# A fitted model's guesses for known or invented materials

When the (001) surface plane of HgReTeO$_6$ [C2/c, monoclinic] (from the bulk band edges) is calculated with ML-HSE06, the E$_{vac}$ − E$_{VBM}$ is 6.54 eV.
When amorphous B:H (3 at.% H, 2.406 g/cc) is calculated with ML-r2SCAN+rVV10 (remark: a learned potential made the glass), the Young modulus is 358 GPa.
We ran ML-HSE06 on FeB$_2$PbO$_5$ [P-1, triclinic] (remark: without LO-TO splitting) and found that its highest Γ-point phonon frequency is 1409 cm⁻¹.
We ran ML-r²SCAN on CsKRbNp$_3$O$_{12}$ [R-3m, rhombohedral] and found that its predicted band gap is 1.04 eV.
When HfSi2 on AlGaN2(10-10) is calculated with ML-r2SCAN with HSE06 band edges (remark: this method failed a lab check), the Schottky barrier Φ$_n$ is 1.39 eV.
We ran ML-r2SCAN+rVV10 with HSE06 band edges on the Cu(111)/SnO2-terminated BaSnO$_3$(001) interface and found that its Schottky barrier Φ$_n$ is 0.03 eV.
When amorphous Zr$_{23.7}$Nb$_{9.3}$Si$_{4.1}$O$_{31.5}$N$_{31.5}$ is calculated with ML-r2SCAN+rVV10 (remark: a learned potential made the glass), the mass density (ρ) is 5.34 g cm⁻³.
We ran ML-r²SCAN on NiCu$_2$Hf [P4/mmm, tetragonal] and found that its r2SCAN plasma frequency is 4.67 eV.
When P4/nmm CaHI(001) on Cm ScAl3N4(010) [wurtzite (11-20)] is calculated with ML-r2SCAN+rVV10 with HSE06 band edges, the valence band offset (film relative to the substrate) is -0.86 eV.
When the (103) surface plane of Ta$_9$Ti$_2$O$_{11}$ [P4$_2$/mnm, tetragonal] is calculated with ML-r²SCAN, the vacuum work function is 3.72 eV.
We ran ML-r²SCAN on YPdZn$_{10}$ [R-3c, rhombohedral] and found that its plasma energy is 4.40 eV.
We ran ML-r2SCAN with HSE06 band edges on a film of TaC on GaN(000-1) (remark: this method failed a lab check) and found that its Schottky barrier Φ$_n$ is 0.84 eV.
We ran ML-HSE06 on Sr$_3$Rh$_2$NbTe$_9$ [P-3m1, trigonal] and found that its predicted band gap is 0.00 eV.
When BaMgBiI [R-3m, rhombohedral] is calculated with ML-r2SCAN+rVV10, the predicted band gap is 1.55 eV.
We ran ML-r2SCAN and r2SCAN+rVV10 on NaSi3As3 [Cmc21] and found that its static relative permittivity is 11.0.
When a K$_x$Na$_{1-x}$TaO$_3$ (x = 0.5)/PbTi$_x$Ge$_{1-x}$O$_3$ (x = 0.25) heterostructure, (001) orientation, at the in-plane lattice constant of AgTaO$_3$ is calculated with an ML model of a dielectric-dependent hybrid + spin-orbit coupling (remark: this method failed a lab check), the conduction band offset (second layer relative to the first layer) is -0.18 eV.
We ran ML-r²SCAN on hydrogen in gold at 550 K and found that its grain-boundary segregation free energy ΔG$_{seg}$ is -0.14 eV.
We ran ML-r2SCAN+rVV10 with HSE06 band edges on the Pt(111)/Li$_2$O(110) interface and found that its Schottky barrier Φ$_n$ is 4.21 eV.
When In$_4$GeSb$_2$Se [I-42m, tetragonal] is calculated with ML-r2SCAN and r2SCAN+rVV10, the static relative permittivity is 18.3.
We ran ML-r²SCAN on a dilute Ru impurity in Hf [P6$_3$/mmc, hexagonal] and found that its solution energy E$_{sol}$ (elemental solute reference) is 0.50 eV.
When a film of Pd$_3$Cr on a-ZrO$_2$, interfacial oxygen 4.5 nm⁻² is calculated with ML-r²SCAN (remark: a learned potential made the glass; this method failed a lab check), the effective work function (EWF) is 5.18 eV.
When CaMgMnF6 [P-31c] is calculated with ML-r2SCAN+U, the hole effective mass is 24.8 m0.
When CsNpCl$_6$ [C2/m, monoclinic] is calculated with ML-r2SCAN+rVV10, the average electron effective mass is 9.3 m0.
When Cd0.25Mg0.75S0.9375Se0.0625/In0.3125Al0.125Ga0.5625P on AlAs(001) is calculated with ML-HSE06 + spin-orbit coupling (remark: this method failed a lab check), the conduction band offset (second layer relative to the first layer) is 0.10 eV.